# ML estimates for possibly hypothetical materials

compound & symmetry & functional & 700–1350 nm absorption cross section per volume of a sphere in water in the small-particle limit [μm²/μm³] \\
\hline
Ca$_{3}$Ni$_{4}$MgSr$_{2}$ & No. 8 & ML-r2SCAN & 7.29 \\
Zn$_{3}$CuRh$_{2}$Mg$_{3}$ & No. 189 & ML-r2SCAN & 4.40 \\
RhGa$_{7}$Ti$_{6}$Li & No. 84 & ML-r2SCAN & 4.68 \\
Rh$_{2}$Hf$_{6}$Sc & No. 2 & ML-r2SCAN & 4.64 \\
MgCa$_{2}$P & No. 38 & ML-r2SCAN & 8.60 \\
SnSc$_{2}$Sr & No. 86 & ML-r2SCAN & 6.20 \\
Zn$_{9}$Sc$_{2}$Sr & No. 166 & ML-r2SCAN & 5.09 \\
Ca2Pd3AgAl4 & P-4m2 & ML-r2SCAN & 3.04 \\
VMg$_{8}$ & No. 139 & ML-r2SCAN & 2.46 \\
CaGe & No. 221 & ML-r2SCAN & 3.86 \\
Co$_{5}$Sc & No. 65 & ML-r2SCAN & 4.12 \\
Al$_{3}$Sc$_{7}$N$_{2}$ & No. 65 & ML-r2SCAN & 4.26 \\